Surrogate-model predictions

formula	theory	remark	separation work [J/m2]
Si (110) [Fd-3m] covered by SrPd2 (110) [Fd-3m]	ML-r²SCAN+rVV10	this method failed a lab check: work of separation	3